| Crystal | Functional | Remark | CBM of the second layer relative to the first layer [eV] |
|---|---|---|---|
| GaAs1−xPx (x = 0.5)–Si1−xGex (x = 0.84375) heterointerface on Ge(110) | ML-HSE06+SOC | this method failed a lab check | -0.21 |
| InxAl1−xP (x = 0.8125)–Al0.25Ga0.75As0.5Sb0.5 heterointerface on InP(001) | ML-HSE06+SOC | this method failed a lab check | 0.16 |
| InAs0.375P0.625/In0.1875Al0.8125As0.5Sb0.5 on InAs0.5625P0.4375(001) | ML-HSE06+SOC | this method failed a lab check | 0.93 |
| MgS1−xTex (x = 0.75)–Al0.1875Ga0.8125P0.0625Sb0.9375 heterointerface on InP(001) | ML-HSE06+SOC | this method failed a lab check | -0.23 |